1. HgMoAs₂Se₂ (P3m1): ML-r²SCAN+rVV10 hole mass 1.0 m_e
2. CaTiO₃ (R3c): ML-r²SCAN hole mass 2.7 m_e
3. SrSb₂O₆ (C2/c): ML-r²SCAN hole mass 3.0 m_e
4. YSbTe₂S (P4̄2₁m): ML-r²SCAN+rVV10 hole mass 0.28 m_e